Surrogate-model predictions

Fm$\bar{3}$m ThGe(100)/Pnma TiSi(210) by ML-predicted r2SCAN+rVV10 → work of separation 2.04 J/m²
Fm$\bar{3}$m NaI(100)/P4/nmm NaMgAs(001) by ML-predicted r2SCAN+rVV10 → work of separation 0.41 J/m²
Pm-3m Ni3Si(100) on I4/mcm Mo5Si3(100) by ML-predicted r2SCAN+rVV10 → work of separation 5.05 J/m²
N-ended TaN(0001) (tungsten carbide type)/Ir(001) interface by ML-predicted r2SCAN+rVV10 (remark: this method has passed no lab check, and failed one on pairs that react) → work of separation 3.46 J/m²
P6$_{3}$/mmc Ti$_{2}$AlN(0001)/R$\bar{3}$c TeO$_{3}$(01$\bar{1}$2) by ML-predicted r2SCAN+rVV10 (remark: this method failed a lab check: work of separation) → work of separation 10.65 J/m²
P63/mmc Sr(10-11) on I4/mcm Hf2Si(101) by ML-predicted r2SCAN+rVV10 → work of separation 1.51 J/m²
F-43m DyNiSb(110) on Pnma LaGaO3(100) by ML-predicted r2SCAN+rVV10 → work of separation 1.58 J/m²
Pnma PtSi(100) on C2/c LiTa3O8(110) by ML-predicted r2SCAN+rVV10 (remark: this method failed a lab check: work of separation) → work of separation 0.76 J/m²
P2$_{1}$/c Co$_{2}$Al$_{9}$(001)/Imma BaAg$_{2}$(121) by ML-predicted r2SCAN+rVV10 → work of separation 1.77 J/m²
P63/mmc MnSb(10-10) on P63/mmc Cr2AlC(0001) by ML-predicted r2SCAN+rVV10 → work of separation 3.15 J/m²
C(110) (diamond type)/Be(0001) interface by ML-predicted r2SCAN+rVV10 (remark: this method failed its lab check) → work of separation 3.91 J/m²
Ce(001) on MoB(112) (α-MoB structure) by ML-predicted r2SCAN+rVV10 (remark: this method has passed no lab check, and failed one on pairs that react) → work of separation 3.42 J/m²
Cmcm HfSi$_{2}$(010)/Fm$\bar{3}$m CrN(100) by ML-predicted r2SCAN+rVV10 (remark: this method failed a lab check: work of separation) → work of separation 2.18 J/m²
Pt(001) on BN(0001) (layered boron nitride structure) by ML-predicted r2SCAN+rVV10 (remark: this method failed its lab check) → work of separation 0.49 J/m²
I4/mmm WSi$_{2}$(001)/R$\bar{3}$m CdCl$_{2}$(0001) by ML-predicted r2SCAN+rVV10 (remark: this method failed a lab check: work of separation) → work of separation 0.25 J/m²
P6$_{3}$/mmc RhTe(10$\bar{1}$1)/P$\bar{6}$m2 TaN(10$\bar{1}$0) by ML-predicted r2SCAN+rVV10 → work of separation 1.25 J/m²
Fd$\bar{3}$m ZrMo$_{2}$(111)/R$\bar{3}$c Al$_{2}$O$_{3}$(01$\bar{1}$2) by ML-predicted r2SCAN+rVV10 (remark: this method failed a lab check: work of separation) → work of separation 2.2 J/m²
I4/mcm Mo2B(211) on Pnma Sb2Se3(101) by ML-predicted r2SCAN+rVV10 (remark: this method failed a lab check: work of separation) → work of separation 2.44 J/m²
P6$_{3}$/mmc Pt$_{2}$Si$_{3}$(10$\bar{1}$0)/P6$_{3}$/mmc Os(10$\bar{1}$0) by ML-predicted r2SCAN+rVV10 → work of separation 3.82 J/m²
Pm-3m TiRe(100) on Fm-3m SrTe(100) by ML-predicted r2SCAN+rVV10 (remark: this method failed a lab check: work of separation) → work of separation 1.4 J/m²
Fm-3m Au(100) on Ia-3 Lu2O3(110) by ML-predicted r2SCAN+rVV10 (remark: this method failed a lab check: work of separation) → work of separation 1.12 J/m²
P4/nmm SrHCl(001) on Pna21 BiInO3(010) by ML-predicted r2SCAN+rVV10 → work of separation 0.45 J/m²
P-3m1 Co2AlSi2(11-20) on P-4m2 AlInP2(100) [zincblende (110)] by ML-predicted r2SCAN+rVV10 (remark: this method failed a lab check: work of separation) → work of separation 1.8 J/m²
Fd-3m HfMo2(110) on Pm-3m PrMg(110) by ML-predicted r2SCAN+rVV10 → work of separation 3.03 J/m²